Surrogate-model predictions

Nb2Se(001) (C2/m)/Au(111) (Fm-3m) by ML-predicted r²SCAN+rVV10 => work of separation 1.41 J m-2
Hf(0001) on a Ti-terminated Mn5Si3-type Ti5Si3(0001) substrate by ML-predicted r²SCAN+rVV10 (remark: this method has passed no lab check, and failed one on pairs that react) => work of separation 3.3 J m-2